All results below come from a machine-learned surrogate that estimates what the named method would give; none is a calculation or measurement. Some random noise has been added.

As for α-Al2O3 containing an extra Ag atom between lattice sites and an extra Ta atom between lattice sites as nearest neighbours, the binding energy (energy released when two neutral defects form a neutral pair) with estimated HSE06 comes out at about 0.49 eV.
When a complex of one vacancy and two Al on adjoining lattice sites in silicon is treated with estimated HSE06, the total binding energy (energy released on assembling the neutral cluster from isolated neutral defects) is 2.80 eV.
Based on estimated r2SCAN, the work of separation after relaxation for SrO-ended cubic perovskite-type SrTiO3(001) coated with Cu(111), with 9.2e14 F atoms per square centimetre at the boundary (remark: not checked against measurements) is estimated at 0.9 J/m2.
Estimated r2SCAN puts the interface segregation energy (lowest-energy interface site minus semiconductor bulk site) for the AuAl2/Si(001) interface with Be occupying one Si site (remark: an idealized interface) at -1.1 eV.
Modelling the As-on-Si substitution at the interface of amorphous Al2O3 on Si(001) (remark: an idealized interface; a learned potential made the glass) with estimated r2SCAN, one finds that the segregation energy (negative when the best interface site is more stable than a site inside the semiconductor) is -0.82 eV.
Density functional theory with estimated HSE06 puts the binding energy for a pair of adjacent defects in SiGe (F-43m) comprising an interstitial W atom and the Fe-on-Ge substitution (remark: all defects neutral) at 1.9 eV.
[estimated HSE06] The pairing energy (isolated neutral defects minus neutral pair, positive if bound) for the nearest-neighbour pair of the F interstitial and Cl substituting for N in bulk hexagonal BN is 5.82 eV.
In estimated r2SCAN, the segregation energy associated with Al at an interstitial site at the interface between NiGe and Si(001) (remark: an idealized interface) is -2.9 eV.
For a layer of W(110) on a substrate of polar orthorhombic hafnia-type HfO2(110) with N at 1/2 monolayer coverage sandwiched between them (remark: not checked against measurements), the estimated r2SCAN relaxed separation energy per unit area is about 1.0 J/m².
For reference, the estimated HSE06 pair binding energy (energy of the isolated neutral defects minus that of the neutral pair) for Bi on the B sublattice as a nearest neighbour of the Mo_i defect in BAs (F-43m) is 0.36 eV.
With exchange and correlation described by estimated r2SCAN+rVV10, the relaxed work of separation (cost per unit area of detaching the film, with the impurity on the more favourable face) for the Ta(110)/TiO2-ended SrTiO3(001) (cubic perovskite structure) interface after the addition of Cl at an areal density of 2.0 nm^-2 (remark: this method failed a lab check: a work of adhesion's change between two substrates) is about 1.22 J/m2.
The estimated HSE06 neutral complex binding energy for a complex of a single S interstitial and the Cr_Ge substitutional defect at nearest-neighbour separation in Ge is about 1.0 eV.
Turning to the Cl interstitial located at the Si(110)/Ta boundary (remark: an idealized interface), the estimated r2SCAN energy of segregation (dopant at the optimal interface site minus dopant in the semiconductor) amounts to -4.0 eV.
The estimated r2SCAN value of the segregation energy (final minus initial energy as the dopant leaves the semiconductor interior for the best interface site) for Fe at an interstitial site in the interfacial region of AgZn/Si(111) (remark: an idealized interface) is -1.17 eV.
